Surrogate-model predictions for materials that may not exist (not first-principles results)

## orthorhombic Sr₁₁InSb₉ [Iba2, orthorhombic]
ML-r²SCAN results
enthalpy of formation: -1.2 eV per atom

## non-crystalline AlScSrOx (Al:Sc:Sr = 75:20:5)
ML-r2SCAN+rVV10 results
remark: a learned potential made the glass
energy of formation ΔEf: -3.4 eV per atom

## MgAl2O4 [R-3m], (0001) surface, from the bulk band edges
ML-HSE results
ionization energy: 6.8 eV

## Cu2CoSnS4 [Pmn21], Cu vacancy
ML-r2SCAN with HSE06 band edges results
remark: further charges may be stable
E(-1/0) - E_VBM: 0.0 eV

## orthorhombic K₄SmHg₂F₁₁ [Pnma, orthorhombic], K vacancy migration, ion charge: 1, path: the easiest
ML-r2SCAN on a learned potential's paths results
migration barrier: 0.5 eV

## cubic CaCu₃Pr₂Sb₂O₁₂ [Pn3̄, cubic]
ML-r2SCAN and HSE06 results
high-frequency dielectric constant: 4.4

## Ni5Ti3 [Pbam], Ti and Ni on each other's sites, charge: 0
ML-r²SCAN results
antisite pair formation energy (nearby sites): 1.1 eV

## junction between Si₀.₈₄₃₇₅Ge₀.₀₆₂₅Sn₀.₀₉₃₇₅ and Si₀.₅₃₁₂₅Ge₀.₄₆₈₇₅ on a (001) Si₀.₆₂₅Ge₀.₃₇₅ substrate
ML-HSE06 + SOC results
remark: this method failed a lab check
conduction band offset ΔEc (positive if lower in Si₀.₈₄₃₇₅Ge₀.₀₆₂₅Sn₀.₀₉₃₇₅): 0.2 eV